Estimated by a model fitted to DFT

ML-estimated r2SCAN+rVV10 predicts that the hexagonal Tc (0001)/cubic RuGe (100) interface (remark: this method failed a lab check: work of separation) has an interfacial work of separation of 3.87 J/m².
ML-estimated r2SCAN+rVV10 predicts that the orthorhombic Cu$_{3}$Sn (001)/hexagonal Mo$_{2}$GaC (0001) interface has an interfacial work of separation of 3.66 J/m².
ML-estimated r2SCAN+rVV10 gives the monoclinic ZnAs$_{2}$ (100)/layered perovskite Ca$_{3}$Ti$_{2}$O$_{7}$ (100) interface an interfacial work of separation of 0.69 J/m².
ML-estimated r2SCAN+rVV10 gives Ce (001) on CaMoO$_{4}$ (001) (scheelite structure) (remark: this method failed a lab check: a work of adhesion's change between two substrates) an interfacial work of separation of 2.15 J/m².
ML-estimated r2SCAN+rVV10 predicts that Fm-3m Pd(111) on P-4m2 HgCdTe2(001) [zincblende (100)] (remark: this method failed a lab check: work of separation) has an interfacial work of separation of 1.45 J/m².
ML-estimated r2SCAN+rVV10 gives the hexagonal Nb$_{4}$AlC$_{3}$ (0001)/tetragonal Zr$_{3}$Ge (100) interface an interfacial work of separation of 3.54 J/m².
ML-estimated r2SCAN+rVV10 gives the tetragonal MnO$_{2}$ (110)/tetragonal Sr$_{2}$TiO$_{4}$ (110) interface an interfacial work of separation of 2.16 J/m².
ML-estimated r2SCAN+rVV10 gives Cmce LaOS(201) on I4/mmm Ba2ZnN2(001) an interfacial work of separation of 1.14 J/m².
ML-estimated r2SCAN+rVV10 gives I41md TaP(001) on P63/mmc C(0001) an interfacial work of separation of 1.7 J/m².
ML-estimated r2SCAN+rVV10 predicts that the orthorhombic perovskite SrNbO$_{3}$ (101)/tetragonal PbTiO$_{3}$ (100) interface (remark: this method failed a lab check: work of separation) has an interfacial work of separation of 3.13 J/m².
ML-estimated r2SCAN+rVV10 predicts that the hexagonal Zr$_{5}$Si$_{3}$ (10$\bar{1}$0)/rhombohedral NaScO$_{2}$ (0001) interface (remark: this method failed a lab check: work of separation) has an interfacial work of separation of 0.66 J/m².
ML-estimated r2SCAN+rVV10 gives the cubic RbCl (100)/cubic C (111) interface an interfacial work of separation of 0.25 J/m².
ML-estimated r2SCAN+rVV10 predicts that the cementite-type Cr$_{3}$C (001)/tetragonal MoSi$_{2}$ (001) interface has an interfacial work of separation of 4.79 J/m².
ML-estimated r2SCAN+rVV10 gives the hexagonal Ti (0001)/cubic TiRu (100) interface an interfacial work of separation of 5.9 J/m².
ML-estimated r2SCAN+rVV10 predicts that the cubic YB$_{12}$ (110)/rhombohedral Ba$_{3}$W$_{2}$O$_{9}$ (01$\bar{1}$2) interface (remark: this method failed a lab check: work of separation) has an interfacial work of separation of 1.19 J/m².
ML-estimated r2SCAN+rVV10 predicts that the L12-ordered CuAu$_{3}$ (110)/D019 Ti$_{3}$Al (0001) interface has an interfacial work of separation of 3.66 J/m².